Estimated by a model fitted to DFT

{"compound": "hexagonal YB2(11-20)/orthorhombic Y3Ge4(001) stack", "method": "ML-estimated r2SCAN+rVV10", "work per unit area to separate the interface into two free surfaces [J m⁻²]": 2.2}
{"compound": "K2NiF4-structured Sr2TiO4(001)–RuAl(110) interface", "method": "ML-estimated r2SCAN+rVV10", "remark": "this method failed a lab check: a work of adhesion's change between two substrates", "reversible work per unit area to separate the interface into two free surfaces [J m⁻²]": 0.98}
{"compound": "Fm-3m ThN(100) on I-43m Li3NbO4(100)", "method": "ML-estimated r2SCAN+rVV10", "remark": "this method failed a lab check: work of separation", "work per unit area to separate the interface into two free surfaces [J m⁻²]": 1.32}
{"compound": "P63/mmc Zr(0001) on P4/mbm V3B2(201)", "method": "ML-estimated r2SCAN+rVV10", "work per unit area to separate the interface into two free surfaces [J m⁻²]": 4.39}
{"compound": "TiO2(101) (P42/mnm)/tetragonal La2Pd2O5(100) stack", "method": "ML-estimated r2SCAN+rVV10", "work per unit area to separate the interface into two free surfaces [J m⁻²]": 1.56}
{"compound": "trigonal Pr2O3(0001)/trigonal La2O3(01-11) stack", "method": "ML-estimated r2SCAN+rVV10", "work per unit area to separate the interface into two free surfaces [J m⁻²]": 1.58}
{"compound": "Al-ended aluminium diboride-structured AlB2(0001)–Pd(001) interface", "method": "ML-estimated r2SCAN+rVV10", "remark": "this method has passed no lab check, and failed one on pairs that react", "reversible work per unit area to separate the interface into two free surfaces [J m⁻²]": 5.36}
{"compound": "Pm-3m CoGa(110) on F-43m VFeSb(100)", "method": "ML-estimated r2SCAN+rVV10", "remark": "this method failed a lab check: work of separation", "work per unit area to separate the interface into two free surfaces [J m⁻²]": 2.35}
{"compound": "body-centered tetragonal In(001)/tetragonal WB(001) stack", "method": "ML-estimated r2SCAN+rVV10", "work per unit area to separate the interface into two free surfaces [J m⁻²]": 1.88}
{"compound": "cubic CdSe(110)/rhombohedral KLaO2(10-14) stack", "method": "ML-estimated r2SCAN+rVV10", "work per unit area to separate the interface into two free surfaces [J m⁻²]": 0.54}
{"compound": "P6/mmm TaB2(10-11) on R-3m Bi2GeTe4(0001)", "method": "ML-estimated r2SCAN+rVV10", "remark": "this method failed a lab check: work of separation", "work per unit area to separate the interface into two free surfaces [J m⁻²]": 0.69}
{"compound": "P-6m2 MoC(11-20) on R-3m B13C2(01-12)", "method": "ML-estimated r2SCAN+rVV10", "work per unit area to separate the interface into two free surfaces [J m⁻²]": 5.03}